# Learned estimates of DFT results for known or invented materials (not simulated directly)

Task: estimate the ML-r2SCAN with HSE06's shift result for SnAgSiSe glass (atomic ratio Sn:Ag:Si:Se = 33:27:27:13) (remark: a learned potential made the glass; this method failed a lab check).
Answer: estimated Tauc gap 0.43 eV

Q: What does ML-r2SCAN with HSE06's shift give for GeTeSe glass (atomic ratio Ge:Te:Se = 9:69:22) (remark: a learned potential made the glass; this method failed a lab check)?
A: The estimated Tauc gap is 0.66 eV.

Q: What does ML-r2SCAN with HSE06's shift give for amorphous As21Sb26S53 (remark: a learned potential made the glass; this method failed a lab check)?
A: The estimated Tauc gap is 1.62 eV.

Task: estimate the ML-r2SCAN with HSE06's shift result for ZrGeTe glass (atomic ratio Zr:Ge:Te = 29:14:57) (remark: a learned potential made the glass; this method failed a lab check).
Answer: estimated Tauc gap 1.21 eV